Q: What does ML-r2SCAN+U give for monoclinic CeB4O6(OH)2Br (Cc, no. 9) (remark: without LO-TO splitting)?
A: The ω_max(Γ) is 3647 1/cm.

Task: estimate the ML-r2SCAN result for Al9Pd2Pt8 (Cccm) (remark: without LO-TO splitting).
Answer: ω_max(Γ) 379 1/cm

Task: estimate the ML-r2SCAN+rVV10 result for RbAlS2 (R-3m) (remark: without LO-TO splitting).
Answer: ω_max(Γ) 421 1/cm

Q: What does ML-r2SCAN give for orthorhombic Ca2Ge (remark: without LO-TO splitting)?
A: The ω_max(Γ) is 225 1/cm.

Q: What does ML-PBEsol give for monoclinic Si4O7 (C2/c, no. 15) (remark: without LO-TO splitting)?
A: The ω_max(Γ) is 1200 1/cm.

Q: What does ML-r2SCAN give for monoclinic Sr4Gd4Hf2GeO15 (P2_1, no. 4) (remark: without LO-TO splitting)?
A: The ω_max(Γ) is 753 1/cm.

Task: estimate the ML-r2SCAN+U result for triclinic Na4TiO4 (P-1, no. 2) (remark: without LO-TO splitting).
Answer: ω_max(Γ) 768 1/cm

Task: estimate the ML-r2SCAN+rVV10 result for trigonal W3Se2O4 (P3m1, no. 156) (remark: without LO-TO splitting).
Answer: ω_max(Γ) 697 1/cm

Q: What does ML-r2SCAN give for tetragonal CuAl2B2 (P4/mbm, no. 127) (remark: without LO-TO splitting)?
A: The ω_max(Γ) is 795 1/cm.

Task: estimate the ML-r2SCAN+U result for SrSb2O4 (P42/m) (remark: without LO-TO splitting).
Answer: ω_max(Γ) 724 1/cm

Task: estimate the ML-r2SCAN0 result for monoclinic K6Ti2OS6 (P2_1/c, no. 14) (remark: without LO-TO splitting).
Answer: ω_max(Γ) 718 1/cm

Q: What does ML-r2SCAN give for Ba2Ca8Cr8Co2O27 (P-1) (remark: without LO-TO splitting)?
A: The ω_max(Γ) is 738 1/cm.

Task: estimate the ML-r2SCAN result for monoclinic Mg5Ga5Sn (Cc, no. 9) (remark: without LO-TO splitting).
Answer: ω_max(Γ) 256 1/cm

Task: estimate the ML-r2SCAN result for Sr3Nb2O8 (C2/c) (remark: without LO-TO splitting).
Answer: ω_max(Γ) 804 1/cm

Q: What does ML-r2SCAN give for Ba4SrTiNb2O12 (R-3m) (remark: without LO-TO splitting)?
A: The ω_max(Γ) is 821 1/cm.

Task: estimate the ML-r2SCANh result for tetragonal YLiTe2 (P-42_1m, no. 113) (remark: without LO-TO splitting).
Answer: ω_max(Γ) 271 1/cm